Crystal	Symmetry	Method	Heat of formation [eV atom⁻¹]
Zn2AsN	I4122	ML-r2SCAN meta-GGA	-0.1
Pa3S4	No. 220	ML-r2SCAN meta-GGA	-1.8
RhTi2N	No. 166	ML-DFT (PBEsol)	-1.3
HfCu2As2	P-3m1	ML-r2SCAN+rVV10	-0.5
Rh3Pd3Ta4Sr3Ba3	No. 38	ML-r2SCAN meta-GGA	-0.3
Ga6Al4Y3Ca3	No. 1	ML-r2SCAN meta-GGA	-0.6
AlRu2Ge2	No. 139	ML-r2SCAN meta-GGA	-0.3
Cu2NiTiS4	I-42m	ML-r2SCAN meta-GGA	-0.7
Ni2SrS3	No. 92	ML-HSE06+D3	-1.1
NiAuBi2	No. 11	ML-r2SCAN meta-GGA	0.0
La5Ni2GeAu2	No. 63	ML-r2SCAN meta-GGA	-0.6
CeIr3Sn2	P6mm	ML-r2SCAN meta-GGA	-0.5